# Values estimated by a neural network for real and hypothetical materials (not calculations)

ML-r2SCAN shifted to the HSE06 gap run on GaZnLiF6 (space group #102) finished: linear absorption coefficient (direct transitions, 589 nm) = 0.0 per μm
ML-r²SCAN run on RbAs4F13 (space group #82) finished: electronic band gap at the r2SCAN level without SOC = 5.87 eV
ML-r2SCAN+U shifted to the HSE06 gap run on Mn5Co2Sr9O21 (space group #15) finished: photovoltaic efficiency limit of a 0.5 μm film from direct optical transitions = 1.9 %
ML-HSE06 + SOC run on Al0.75In0.25N/Ga0.875Al0.125N heterojunction on AlN(0001) finished: estimated band gap E_g of Al0.125Ga0.875N = 3.53 eV
ML-r²SCAN run on Li2Mg2GePb2S8 (space group #112) finished: Debye temp. = 234 K
ML-r2SCAN+rVV10 shifted to the HSE06 gap run on CdBr2 (space group #166) finished: Abbe number = 26.5
ML-r2SCAN+rVV10 run on NiGe(001) covered by monoclinic MoO2(010), lattice match 2 finished: d_min (film–substrate) = 1.83 angstrom
ML-r²SCAN run on InPt6Cu5 (space group #10) finished: reflectance at 633 nm = 61.6 %